ML-HSE06 gives N_i in CdCN2 (R-3m, no. 166) (remark: further charges may be stable) a (+1/0) charge transition level above the VBM of 0.16 eV.

ML-r2SCAN+rVV10 gives the (010) surface of Sr3Bi2O (Pbam) a work function φ of 1.86 eV.

ML-r2SCAN with HSE06 band edges predicts that V_O in Sr2Si3O8 (P21/c, no. 14) (in the growth that favours it most) (remark: further charges may be stable) has an E_form (E_F at midgap) of 1.13 eV.

ML-r2SCAN+rVV10 gives amorphous La72Hf24Sr4 oxide (remark: a learned potential made the glass) an E_form of -3.71 eV per atom.

ML-HSE06 + spin-orbit coupling gives the In0.75Ga0.25As0.4375P0.5625/Hg0.4375Zn0.5625S0.4375Se0.4375Te0.125 heterojunction, coherently strained to (001)-oriented GaAs (remark: this method failed a lab check) a conduction band offset E_c(second layer) − E_c(first layer) of -0.38 eV.

ML-r2SCAN on a learned potential's paths predicts that Al interstitial migration in Al (path: the easiest) has a migration barrier of 0.14 eV.

ML-r2SCAN on a learned potential's paths predicts that Ru migration by the vacancy mechanism in WRu7 (P-6m2) (path: the easiest) has a migration barrier of 2.14 eV.

an ML model of a dielectric-dependent hybrid + spin-orbit coupling predicts that the KxNa1−xSbO3 (x = 0.5)/PbHfO3 heterojunction, coherently strained to (001)-oriented CaZr0.75Ti0.25O3 (remark: this method failed a lab check) has a conduction band offset E_c(second layer) − E_c(first layer) of 2.29 eV.